ML estimates for materials that may not exist (not simulated directly)

We ran ML-DFT-HSE06 on O11H11N3 (space group No. 5) and found that its predicted bandgap energy is 5.3 eV. When the (001) surface plane of Rh14Cr3ScZr2 (space group No. 12) is calculated with ML-RPBE, the N adsorption energy (RPBE) is -0.6 eV. We ran ML-r2SCAN+D3 on glassy GaAsSe (atomic ratio Ga:As:Se = 6:55:39) (remark: a learned potential made the glass) and found that its predicted band gap excluding tail states is 1.5 eV. When the (100) surface plane of Be2Si5N8 (space group No. 11) is calculated with ML-DFT-PBEsol, the ionization potential (IP) is 5.9 eV. We ran ML-DFT-r2SCAN on CuNi2Hf (space group No. 59) and found that its predicted bandgap energy is 0.0 eV. When the (100) surface plane of Ta4Ge3N2 (space group No. 12) is calculated with ML-r2SCAN+rVV10, the surface formation energy is 1.4 J m-2. When AlGaRhNi (space group No. 54) is calculated with ML-DFT-r2SCAN, the ħω_p is 5.6 eV. When SrCa2(AsO4)2 (space group R-3) is calculated with ML-r2SCAN+U (remark: without LO-TO splitting), the highest-frequency Γ mode without LO–TO splitting is 863 cm-1. When TaSi2 on AlGaN2(10-10) is calculated with ML-r2SCAN with HSE06 band edges (remark: this method failed a lab check), the electron injection barrier is 1.4 eV. We ran ML-DFT-r2SCAN on glassy Si–Ta–O (26.5 at.% Si, 5.8 at.% Ta and 67.6 at.% O) (remark: a learned potential made the glass) and found that its formation energy per atom is -2.9 eV atom⁻¹. We ran ML-DFT-PBEsol on Sc2Sb4Zn (space group No. 123) and found that its ΔHf is -0.5 eV atom⁻¹. We ran ML-DFT-HSE06 on RhZnLa2O6 (space group No. 14) and found that its electron band mass is 4 m_0. We ran ML-r2SCAN+rVV10 with HSE06 band edges on ZrNCl monolayer/ZrTe2 (remark: this method failed a lab check) and found that its electron injection barrier is 0.4 eV. When BiSr4NTe (space group No. 63) is calculated with ML-r2SCAN+rVV10, the electron band mass is 0.3 m_0. We ran ML-r2SCAN+rVV10 on monolayer PbI2 on RhTe2 and found that its unrelaxed W_sep is 0.2 J m-2. We ran ML-r2SCAN with HSE06 band edges on a tin self-interstitial in chalcopyrite zinc tin antimonide (remark: further charges may be stable) and found that its transition level ε(+/0) measured from the VBM is 0.4 eV. When La3O3Se (space group No. 148) is calculated with ML-DFT-r2SCAN, the elastic shear modulus is 42 GPa. When BaNpAs2O8 (space group No. 119) is calculated with ML-r2SCAN and HSE06, the static relative permittivity is 11. We ran ML-DFT-PBEsol on the (011) surface plane of Zn3CuBa (space group No. 63) and found that its workfunction is 3.2 eV. We ran ML-HSE06 with spin–orbit coupling on In0.0625Ga0.9375N/Al0.6875Ga0.3125N on Al0.5625Ga0.4375N(0001) (remark: this method failed a lab check) and found that its barrier height for electrons going from In0.0625Ga0.9375N to Al0.6875Ga0.3125N is 1.1 eV. When the (010) surface plane of Sc4As3Se (space group No. 65) is calculated with ML-RPBE, the N adsorption energy (RPBE) is 0.9 eV. When YTeNi4 (space group P4/mmm) is calculated with ML-DFT-r2SCAN, the ħω_p is 3.4 eV. We ran ML-DFT-r2SCAN on a neutral missing nitrogen atom in Zr3Sc6Ge2PbN3 (space group No. 44) (N-rich regime) and found that its defect formation enthalpy ΔHf is 4.6 eV. We ran ML-DFT-HSE06 on a chlorine dopant on a sulfur site in yttrium sulfofluoride (space group No. 129) (remark: further charges may be stable) and found that its transition level ε(+/0) measured from the VBM is 2.3 eV.